Machine-learning estimates, not calculations

crystalline InGaZnO4, with Ga and Zn ordered in rows, complex of hafnium on the zinc site and substitutional oxygen on the zinc sublattice by ML-estimated HSE06 → binding energy (positive if they attract) (Fermi level at the valence band's top) -1.12 eV
diamond cubic Si (space group Fd-3m), N at an interstitial site next to a single In atom replacing Si by surrogate HSE06 (remark: shallow levels aren't counted) → position of the 0/-1 level above the VBM 1.12 eV
zinc-blende GaAs, first-neighbour pair formed by a single Li interstitial and an interstitial Li atom by ML-HSE06 → pair binding energy (Li_i(+1) + Li_i(+1) → Li_i–Li_i(+2)) -0.3 eV
cubic In2O3, first-neighbour pair formed by a single Fe atom replacing In and the Al-on-In substitution by ML-predicted HSE06 → defect-pair binding energy for Al_In(0) + Fe_In(0) → Al_In–Fe_In(0) -0.01 eV